formula; space group; method; ideal solar cell efficiency for a 0.5 μm thick absorber with direct absorption only [%]
MnInBr3; Pnma; ML-r²SCAN+U+rVV10 shifted to the HSE06 gap; 2.5
NaBiO2; Pbca; ML-r²SCAN shifted to the HSE06 gap; 1.4